Neural-network predictions for real and hypothetical materials (not first-principles results).

Ba₂SrO₄ in P4/nmm, tetragonal
functional: ML-r²SCAN
ion-clamped dielectric constant: 3.7

BeMn3O7 in R-3
functional: ML-r²SCAN+U and HSE06
ion-clamped dielectric constant: 5.9

LaBSe3 in Pna21
functional: ML-r²SCAN and r²SCAN+rVV10
ion-clamped dielectric constant: 7.0

FeFr₃Br₅ in I4/mcm, tetragonal
functional: ML-HSE
ion-clamped dielectric constant: 2.9

Y₂CaO₄ in Cmcm, orthorhombic
functional: ML-r²SCAN
ion-clamped dielectric constant (r²SCAN): 3.9

PtPaLu₄DyO₁₁ in P4̄m2, tetragonal
functional: ML-HSE
ion-clamped dielectric constant: 4.5

PuRb₂S₃ in C2/m, monoclinic
functional: ML-HSE
ion-clamped dielectric constant: 4.8

AgNa₅Ge₂S₇ in C2/c, monoclinic
functional: ML-r²SCAN
ion-clamped dielectric constant (r²SCAN): 4.3

Co₆Sr₄C₂O₁₇ in R32, rhombohedral
functional: ML-r²SCAN+U and HSE06
ion-clamped dielectric constant: 4.1

SrBa₂SO₆ in Fm3̄m, cubic
functional: ML-r²SCAN
ion-clamped dielectric constant: 3.6

Ca₂₄Se₇SO₄₈ in Cm, monoclinic
functional: ML-HSE
ion-clamped dielectric constant: 3.1

Al7BN8 in Cm
functional: ML-HSE
ion-clamped dielectric constant: 4.3

LiZnAs in F-43m
functional: ML-HSE
ion-clamped dielectric constant: 10

lithium cyanide in Pmmn, orthorhombic
functional: ML-r²SCAN
ion-clamped dielectric constant: 2.2

LuKCs₂Sb₂ in Ibam, orthorhombic
functional: ML-HSE
ion-clamped dielectric constant: 5.4

Zn2ZrF8 in I222
functional: ML-r²SCAN and HSE06
ion-clamped dielectric constant: 2.3